Cu3NiSe4 [I-42m] was studied in ML-r2SCAN meta-GGA, where its width of hyperbolic range equals 0.000 eV. Within ML-r2SCAN meta-GGA, Sc2Fe5PB2 [P4/mbm] is found to have a width of hyperbolic range of 0.000 eV. CaB4In8 [I4/mmm, No. 139] was studied in ML-r2SCAN meta-GGA, where its width of hyperbolic range equals 0.000 eV. LaBi5 [Cmmm] was studied in ML-r²SCAN+rVV10, where its width of hyperbolic range equals 0.000 eV.